Task: estimate the ML-r2SCAN + SOC result for Rb3AcSb2O6 [P3].
Answer: band gap Eg including spin-orbit coupling (r2SCAN) 3.5 eV

Q: What does ML-r2SCAN + SOC give for Zn3Al2Te6 [R3]?
A: The band gap Eg including spin-orbit coupling (r2SCAN) is 1.9 eV.